# Machine-learning estimates for real and hypothetical materials

Calculations on Mn migration by the vacancy mechanism in Mn2HgGeS4 in I-42m (charge: 1, path: the easiest) with ML-HSE06 on a learned potential's paths yield a migration barrier of 0.78 eV.